ML-r2SCAN+rVV10 gives a Pt(100) contact to single-layer PbI2 a work of adhesion W_adh for rigid separation of 1.54 J/m2.

ML-r2SCAN+rVV10 gives triclinic Cl3Br (010) (P-1, #2) an ionisation energy of 6.83 eV.

ML-r2SCAN on a learned potential's paths gives diffusion of interstitial Ni in rhombohedral nickel titanium trioxide (NiTiO3) (R-3, #148) (ion charge: 2, path: the easiest) a migration energy barrier of 2.43 eV.

ML-RPBE gives tetragonal NaRh2Ga2 (311) (P4/mbm, #127) an O adsorption energy (RPBE) of 0.17 eV.

ML-r²SCAN gives the (101) surface of NaIrGe (Pnma) a work function of 2.87 eV.

ML-r2SCAN+rVV10 gives TiGa3(112) on BaSb2O6(11-20) (remark: this method failed a lab check) an ideal work of separation (W_sep) of 2.14 J/m2.

ML-r²SCAN gives monoclinic Ag7AlIn4 (C2/m, #12) an estimated electronic band gap of 0.00 eV.

ML-HSE gives hexagonal Mg2SnSe4 (P-6, #174) an estimated electronic band gap of 1.58 eV.

ML-r2SCAN+rVV10 gives bilayer LaGeI (remark: this method failed a lab check) a work of adhesion (W_ad) of 0.230 J/m2.

ML-r2SCAN+rVV10 with HSE06 band edges predicts that TiW(100) [bcc (100)] on Y2Ti2O7(100) (remark: this method failed a lab check) has a Schottky barrier Φ_n of 0.51 eV.

ML-r²SCAN predicts that Ag2Ga2TeS3 (C2) has an ε_∞ of 7.13.

ML-r²SCAN predicts that FeAs in contact with GaN(10-10) has an energy per unit interface area of 2.04 J/m2.

ML-r2SCAN+rVV10 predicts that amorphous Ta74Ti26 oxide (remark: a learned potential made the glass) has a formation energy of -3.09 eV/atom.

ML-r²SCAN predicts that AuCa on amorphous ZrO2 (remark: a learned potential made the glass; this method failed a lab check) has an EWF of 3.57 eV.

ML-r²SCAN gives 64.9HfO2–27.7Sc2O3–7.4Nb2O5 glass (mol%) (remark: a learned potential made the glass) a zero-frequency dielectric constant of 20.8.

ML-HSE predicts that the (110) surface of BiO2 (I41/a) (from the bulk band edges) has an ionisation energy of 6.05 eV.

ML-r²SCAN predicts that the (100) surface of MnAl3Ge (P21) has a work function of 4.28 eV.

ML-HSE gives monoclinic FeSe2O5 (C2/c, #15) an ε_∞ of 3.66.

ML-HSE06, on the structure from r2SCAN+rVV10 predicts that orthorhombic germanium disulphide (GeS2) (Pbca, #61) has an ε_∞ (HSE06) of 5.09.

ML-r2SCAN+rVV10 gives 39.8Nb2O5–37.2Ta2O5–23SiO2 glass (mol%) (remark: a learned potential made the glass) a formation energy of -2.92 eV/atom.

ML-r²SCAN gives monoclinic Cu2Al2O5 (111) (P2/c, #13) a γ_surf of 1.20 J/m2.

ML-r2SCAN+rVV10 gives Zr0.69Ti0.17Y0.08Al0.06O1.131N0.532 glass (remark: a learned potential made the glass) a formation energy of -2.96 eV/atom.

ML-r²SCAN predicts that amorphous Co63B23P14 (remark: a learned potential made the glass) has a density ρ of 7.62 g/cm^3.

ML-r2SCAN+U predicts that monoclinic Cu5MnF12 (C2/m, #12) (remark: without LO-TO splitting) has a highest Γ-point phonon frequency of 546 1/cm.